ML estimates for possibly hypothetical materials (not simulated directly):

YPt3/c-BN (001)
functional: ML-DFT-r2SCAN
interfacial energy γ: 3.63 J m⁻²

orthorhombic S3TaTl (Pnma), (001)-oriented surface, from the bulk band edges
functional: ML-DFT-r2SCAN
ionization energy: 5.60 eV

amorphous Ge17Te61Si22
functional: ML-r2SCAN+rVV10
remark: a learned potential made the glass
energy of formation: 0.03 eV per atom

monoclinic Fe6K6Li14O21V2 (C2/m)
functional: ML-DFT-HSE06
ε∞: 3.33